Surrogate-model predictions for real and hypothetical materials (not first-principles results).

## BaZrO3/Y0.5Bi0.5Ga0.75Lu0.25O3 on PbZr0.75Sn0.25O3(001)
an ML model of a dielectric-dependent hybrid with spin–orbit coupling results
remark: this method failed a lab check
valence band discontinuity ΔE_v (positive if higher in BaZrO3): -1.12 eV

## β-AlGaO3/β-Al1.5In0.25Ga0.25O3 on β-In0.25Ga1.75O3(−201)
an ML model of a dielectric-dependent hybrid with spin–orbit coupling results
remark: this method failed a lab check
valence band discontinuity ΔE_v (positive if higher in β-AlGaO3): 0.07 eV

## NaTaO3/KTaO3 on AgNbO3(001)
an ML model of a dielectric-dependent hybrid with spin–orbit coupling results
remark: this method failed a lab check
valence band discontinuity ΔE_v (positive if higher in NaTaO3): -0.05 eV

## β-(InxGa1−x)2O3 (x = 0.25)/β-Al1.25In0.5Ga0.25O3 on β-Al0.5Ga1.5O3(001)
an ML model of a dielectric-dependent hybrid with spin–orbit coupling results
remark: this method failed a lab check
valence band discontinuity ΔE_v (positive if higher in β-In0.5Ga1.5O3): 0.25 eV

## CaZrO3/LaAlO3 on KTa0.25Sb0.75O3(001)
an ML model of a dielectric-dependent hybrid with spin–orbit coupling results
remark: this method failed a lab check
valence band discontinuity ΔE_v (positive if higher in CaZrO3): -0.50 eV

## β-AlxIn1−xGaO3 (x = 0.75)/β-(AlxGa1−x)2O3 (x = 0.25) on β-Ga2O3(010)
an ML model of a dielectric-dependent hybrid with spin–orbit coupling results
remark: this method failed a lab check
valence band discontinuity ΔE_v (positive if higher in β-Al0.75In0.25GaO3): -0.06 eV

## LaxY1−xScO3 (x = 0.5)/LaScO3 on Ba0.5Pb0.5Hf0.75Sn0.25O3(001)
an ML model of a dielectric-dependent hybrid with spin–orbit coupling results
remark: this method failed a lab check
valence band discontinuity ΔE_v (positive if higher in La0.5Y0.5ScO3): 0.00 eV

## Ba0.5Sr0.5Sn0.25Ge0.75O3/Ba0.5Sr0.5Sn0.25Ti0.75O3 on PbTiO3(001)
an ML model of a dielectric-dependent hybrid with spin–orbit coupling results
remark: this method failed a lab check
valence band discontinuity ΔE_v (positive if higher in Ba0.5Sr0.5Sn0.25Ge0.75O3): 0.07 eV

## β-(AlxGa1−x)2O3 (x = 0.625)/β-(AlxIn1−x)2O3 (x = 0.75) on β-Ga2O3(001)
an ML model of a dielectric-dependent hybrid with spin–orbit coupling results
remark: this method failed a lab check
valence band discontinuity ΔE_v (positive if higher in β-Al1.25Ga0.75O3): 0.05 eV

## BaTiO3/AgTaxSb1−xO3 (x = 0.25) on BaSnO3(001)
an ML model of a dielectric-dependent hybrid with spin–orbit coupling results
remark: this method failed a lab check
valence band discontinuity ΔE_v (positive if higher in BaTiO3): -0.12 eV

## β-(InxGa1−x)2O3 (x = 0.25)/β-Al1.25In0.5Ga0.25O3 on β-AlGaO3(−201)
an ML model of a dielectric-dependent hybrid with spin–orbit coupling results
remark: this method failed a lab check
valence band discontinuity ΔE_v (positive if higher in β-In0.5Ga1.5O3): 0.24 eV

## KNbO3/Sr0.5Pb0.5Hf0.75Sn0.25O3 on LaInO3(001)
an ML model of a dielectric-dependent hybrid with spin–orbit coupling results
remark: this method failed a lab check
valence band discontinuity ΔE_v (positive if higher in KNbO3): -0.41 eV

## β-Al0.25In0.5Ga1.25O3/β-(AlxGa1−x)2O3 (x = 0.375) on β-Ga2O3(001)
an ML model of a dielectric-dependent hybrid with spin–orbit coupling results
remark: this method failed a lab check
valence band discontinuity ΔE_v (positive if higher in β-Al0.25In0.5Ga1.25O3): 0.24 eV

## Ba0.5Ca0.5Zr0.75Sn0.25O3/AgNbO3 on SrHf0.25Ti0.75O3(001)
an ML model of a dielectric-dependent hybrid with spin–orbit coupling results
remark: this method failed a lab check
valence band discontinuity ΔE_v (positive if higher in Ba0.5Ca0.5Zr0.75Sn0.25O3): -1.34 eV

## BaxSr1−xTiO3 (x = 0.5)/KTaxNb1−xO3 (x = 0.25) on NaNbO3(001)
an ML model of a dielectric-dependent hybrid with spin–orbit coupling results
remark: this method failed a lab check
valence band discontinuity ΔE_v (positive if higher in Ba0.5Sr0.5TiO3): 0.41 eV

## β-(AlxGa1−x)2O3 (x = 0.375)/β-Al0.25In0.5Ga1.25O3 on β-Al0.75Ga1.25O3(−201)
an ML model of a dielectric-dependent hybrid with spin–orbit coupling results
remark: this method failed a lab check
valence band discontinuity ΔE_v (positive if higher in β-Al0.75Ga1.25O3): -0.55 eV